Rough figures, taken from calculations and perturbed at random.

Based on approximate r2SCAN, the unrelaxed work of separation for amorphous ZrO<sub>2</sub> with a crystalline Hf<sub>3</sub>Ta metal gate (remark: a learned potential made the glass) is estimated at 5.4 J/m².
Note that the approximate r2SCAN unrelaxed work of separation for amorphous HfO<sub>2</sub> with a largely disordered HfZn metal gate (remark: a learned potential made the glass) is 4.0 J/m².
We report the approximate r2SCAN unrelaxed work of separation for amorphous SiO<sub>2</sub> with a Sr metal gate (remark: a learned potential made the glass) as about 3.74 J/m².
We consider amorphous Al<sub>2</sub>O<sub>3</sub> with a crystalline WZr metal gate, with 2 interfacial O atoms per nm² (remark: a learned potential made the glass), for which the approximate r2SCAN unrelaxed work of separation is about 2.8 J/m².
With approximate r2SCAN, the unrelaxed work of separation for amorphous SiO<sub>2</sub> with an AgNb metal gate (remark: a learned potential made the glass) is 0.0 J/m².
Here the unrelaxed work of separation for amorphous ZrO<sub>2</sub> with a crystalline Ti metal gate, with 7 interfacial O atoms per nm² (remark: a learned potential made the glass) is given by approximate r2SCAN as about 2.71 J/m².
For ML SnO in contact with NiSi<sub>2</sub>(110), we find the approximate r²SCAN+rVV10 unrelaxed work of separation to be 0.94 J/m².
With approximate r2SCAN, the unrelaxed work of separation for amorphous ZrO<sub>2</sub> with a CrW metal gate (remark: a learned potential made the glass) is 3.84 J/m².
Within the approximate r2SCAN approximation, the unrelaxed work of separation for amorphous HfO<sub>2</sub> with a crystalline Hf<sub>3</sub>ZrN<sub>4</sub> metal gate, with 7 interfacial O atoms per nm² (remark: a learned potential made the glass) takes the value 5.19 J/m².
The entry for amorphous HfO<sub>2</sub> with a crystalline V<sub>3</sub>WN<sub>4</sub> metal gate, with 7 interfacial O atoms per nm² (remark: a learned potential made the glass) records the approximate r2SCAN unrelaxed work of separation as about 3.38 J/m².
With exchange and correlation described by approximate r²SCAN+rVV10, the unrelaxed work of separation for monolayer WSi2N4 on Fe(110) is about 0.44 J/m².
Estimated unrelaxed work of separation for monolayer SnSe on Cu(100) (approximate r²SCAN+rVV10): about 1.02 J/m².
Approximate r2SCAN unrelaxed work of separation for amorphous HfO<sub>2</sub> with a Cd<sub>3</sub>Bi metal gate (remark: a learned potential made the glass): about 0.72 J/m².
The approximate r2SCAN functional places the unrelaxed work of separation for amorphous Al<sub>2</sub>O<sub>3</sub> with a crystalline ZrAlN<sub>2</sub> metal gate, with 4.5 interfacial O atoms per nm² (remark: a learned potential made the glass) at about 4.65 J/m².
At the approximate r2SCAN level, the unrelaxed work of separation for amorphous ZrO<sub>2</sub> with an In<sub>3</sub>Be metal gate (remark: a learned potential made the glass) is 1.51 J/m².
For amorphous HfO<sub>2</sub> with a crystalline Ti<sub>3</sub>MoC<sub>4</sub> metal gate, with 2 interfacial O atoms per nm² (remark: a learned potential made the glass), the approximate r2SCAN unrelaxed work of separation is 3.26 J/m².
